Fm-3m GeTe(110) with a Fm-3m Cu(111) overlayer was studied in ML-r2SCAN+rVV10 (remark: this method failed a lab check), where its W_sep equals 1.57 J/m².

I-42d ZnGeAs2(101) with a R-3m CsICl2(10-11) overlayer was studied in ML-r2SCAN+rVV10 (remark: this method failed a lab check), where its W_sep equals 0.62 J/m².

Within ML-r2SCAN+rVV10, P21/c Ca3WO6(001) with an I4/mmm Na4OI2(001) overlayer, coincidence cell 2 (remark: this method failed a lab check) is found to have a W_sep of 0.57 J/m².

Within ML-r2SCAN+rVV10, R-3m Ti5Al2C3(0001) with a P63mc AlN(11-20) overlayer (remark: this method failed a lab check) is found to have a W_sep of 3.45 J/m².

Within ML-r2SCAN+rVV10, Pnma Rb2ZnCl4(010) with a Pmmn Cu3Al(100) overlayer (remark: this method failed a lab check) is found to have a W_sep of 0.38 J/m².

Fm-3m Pt(111) on P21/c La2SiO5(010) was studied in ML-r2SCAN+rVV10 (remark: this method failed a lab check), where its W_sep equals 1.10 J/m².

Within ML-r2SCAN+rVV10, P-421m BaSe3(100) with a Fm-3m PbS(110) overlayer (remark: this method failed a lab check) is found to have a W_sep of 0.53 J/m².

P-3m1 Ta2C(01-11) with a Fm-3m Co(111) overlayer, coincidence cell 2 was studied in ML-r2SCAN+rVV10 (remark: this method failed a lab check), where its W_sep equals 4.24 J/m².

Within ML-r2SCAN+rVV10, Cm B4C(010) with a Pnma PbBr2(001) overlayer (remark: this method failed a lab check) is found to have a W_sep of 1.27 J/m².

P4mm BaTiO3(100) with a Cmme Pb2OClF(111) overlayer, coincidence cell 2 was studied in ML-r2SCAN+rVV10 (remark: this method failed a lab check), where its W_sep equals 1.05 J/m².

Within ML-r2SCAN+rVV10, P4/mmm CuAu(001) on Pnma Sb2Se3(100) (remark: this method failed a lab check) is found to have a W_sep of 1.60 J/m².

Within ML-r2SCAN+rVV10, Fm-3m SrSe(100) with a Fm-3m AcH2(111) overlayer (remark: this method failed a lab check) is found to have a W_sep of 0.56 J/m².

I-4 ZnGa2S4(100) with a Pm-3m HfRu(111) overlayer was studied in ML-r2SCAN+rVV10 (remark: this method failed a lab check), where its W_sep equals 2.58 J/m².

Within ML-r2SCAN+rVV10, R-3m Bi2GeTe4(0001) with a P63/mmc Zr2N2S(0001) overlayer (remark: this method failed a lab check) is found to have a W_sep of 0.31 J/m².

R-3m B6As(10-11) with a C2/m Al2O3(100) overlayer was studied in ML-r2SCAN+rVV10 (remark: this method failed a lab check), where its W_sep equals 0.51 J/m².

Within ML-r2SCAN+rVV10, P21/c Pd7Se2(10-1) with an I4/mmm In(110) overlayer (remark: this method failed a lab check) is found to have a W_sep of 2.52 J/m².